Surrogate-model predictions

[estimated HSE06] m-HfO2, P_Hf-Ni_i complex (remark: shallow levels aren't counted): location of ε(+2/+1) above the valence band edge = 2.74 eV
[estimated HSE06] SiC in P63mc, Re(C) diffusing via V(C) carrying total charge -1, 4H: migration barrier = 4.53 eV